trigonal Ti2AuNi2 in P-3m1 by ML-PBEsol => room-temperature resistivity 33.8 μΩ cm
orthorhombic Nb5Ti5Si6 in Amm2 by ML-r2SCAN => room-temperature resistivity 80 μΩ cm
monoclinic PuCe2K2Se6 in C2/m by ML-r2SCAN => room-temperature resistivity 155 μΩ cm
trigonal Sc18CsC9 in P-31m by ML-PBEsol => room-temperature resistivity 55 μΩ cm
rhombohedral Zr5C3N2 in R-3m by ML-r2SCAN => room-temperature resistivity 14.5 μΩ cm
monoclinic PtNiSr2O6 in C2/m by ML-PBEsol => room-temperature resistivity 124 μΩ cm
Pu11Ru4Sn9 in Cmmm by ML-r2SCAN => room-temperature resistivity 149 μΩ cm
orthorhombic Ni3In3Al6CaBa2 in Pmmm by ML-r2SCAN => room-temperature resistivity 26.5 μΩ cm